Machine-learning estimates for real and hypothetical materials:

Formula	Space group	System	Theory	Remark	Result
La$_2$Se$_2$Sn$_3$	No. 139	-	ML-DFT (r2SCAN)	-	bulk modulus 60 GPa
ordered Au$_2$Te$_{0.0625}$S$_{0.9375}$	No. 215	missing Te atom	ML-hybrid DFT (HSE06)	further charges may be stable	transition level above valence band (0/-1) 1.48 eV
AgAs$_3$Se$_7$Te$_4$Y$_{12}$	No. 166	-	ML-DFT (r2SCAN)	-	resistivity at 300 K 63 μΩ cm
amorphous Si75Sb25 oxynitride with 32% N	-	-	ML-hybrid DFT (HSE06)	a learned potential made the glass	estimated gap with tail states 3.36 eV
Ir$_3$Ni$_{20}$Ti$_4$V$_6$Zn$_2$	No. 6	-	ML-DFT (r2SCAN)	-	plasma frequency 1.88 eV
Sn	No. 141	Se at infinite dilution	ML-DFT (r2SCAN)	-	heat of solution from its element -0.20 eV
C$_8$H$_{17}$B$_{10}$NO	No. 4	-	ML-r2SCAN+rVV10	-	hole mass 14.4 m_e
CuO$_6$Ta$_2$	No. 2	-	ML-hybrid DFT (HSE06)	-	shear modulus 59 GPa
TaPd$_3$/AlSb(001) metal-semiconductor junction	-	-	ML-r2SCAN with HSE06 band edges	this method failed a lab check	electron barrier 1.01 eV
CaF$_6$Sn	No. 3	-	ML-r2SCAN+rVV10	-	formation energy -3.35 eV per atom
Sb(0001) on a LiF(110) (rock salt structure) substrate	-	-	ML-r2SCAN+rVV10 with HSE06 band edges	-	electron barrier 6.35 eV
Ge$_2$HgO$_5$	No. 2	-	ML-DFT (r2SCAN)	-	shear modulus 50 GPa
AlAs$_{0.1875}$P$_{0.8125}$/Hg$_{0.3125}$Mg$_{0.6875}$S heterojunction, pseudomorphic on In$_{0.25}$Ga$_{0.75}$As(001)	-	-	ML-HSE06 with spin–orbit coupling	this method failed a lab check	hole barrier from the first layer into the second 1.02 eV
Cd3Sn on amorphous ZrO2	-	-	ML-DFT (r2SCAN)	a learned potential made the glass; this method failed a lab check	effective work function 4.02 eV
Y$_2$Au/SiGe(110) metal-semiconductor junction	-	-	ML-r2SCAN with HSE06 band edges	this method failed a lab check	electron barrier 0.55 eV
Cr(110) contact to 1L-SnSe	-	-	ML-r2SCAN+rVV10 with HSE06 band edges	this method failed a lab check	electron barrier 0.78 eV